Estimated by a model fitted to DFT

{"formula": "interface between CoAl(110) and β-gallia-type Ga₂O₃(100)", "xc": "estimated r²SCAN+rVV10", "remark": "this method failed a lab check: a work of adhesion's change between two substrates", "work of separation (WoS) [J m⁻²]": 0.87}
{"formula": "hexagonal Ru₇B₃(11-20)/half-Heusler ThNiSn(110)", "xc": "estimated r²SCAN+rVV10", "remark": "this method failed a lab check: work of separation", "work of interfacial separation [J m⁻²]": 3.87}
{"formula": "tetragonal Ca₂ZnN₂(001)/cubic PtP₂(100)", "xc": "estimated r²SCAN+rVV10", "work of interfacial separation [J m⁻²]": 0.98}
{"formula": "orthorhombic YGe(111)/face-centered cubic Al(111)", "xc": "estimated r²SCAN+rVV10", "work of interfacial separation [J m⁻²]": 1.65}
{"formula": "tetragonal NbP(001)/monoclinic Ba₃As₁₄(010)", "xc": "estimated r²SCAN+rVV10", "remark": "this method failed a lab check: work of separation", "work of interfacial separation [J m⁻²]": 2.15}
{"formula": "B1 ErAs(100)/hexagonal MoSe₂(0001)", "xc": "estimated r²SCAN+rVV10", "remark": "this method failed a lab check: work of separation", "work of interfacial separation [J m⁻²]": 0.51}
{"formula": "Fddd Sc2Se3(001) on F-43m ZnSe(110)", "xc": "estimated r²SCAN+rVV10", "work of interfacial separation [J m⁻²]": 0.96}
{"formula": "cubic Yb(111)/cubic TiC(100)", "xc": "estimated r²SCAN+rVV10", "work of interfacial separation [J m⁻²]": 2.12}
{"formula": "cubic CsAu(100)/cubic ZnAl₂O₄(100)", "xc": "estimated r²SCAN+rVV10", "work of interfacial separation [J m⁻²]": 1.75}
{"formula": "orthorhombic Cu₃Sn(100)/hexagonal WSe₂(0001)", "xc": "estimated r²SCAN+rVV10", "remark": "this method failed a lab check: work of separation", "work of interfacial separation [J m⁻²]": 0.55}
{"formula": "hexagonal Pt₂B(0001)/cubic Li₂Te(111)", "xc": "estimated r²SCAN+rVV10", "remark": "this method failed a lab check: work of separation", "work of interfacial separation [J m⁻²]": 1.3}
{"formula": "Pm-3m ScPd3(110) on C2/m Ti8Se3(001)", "xc": "estimated r²SCAN+rVV10", "work of interfacial separation [J m⁻²]": 3.43}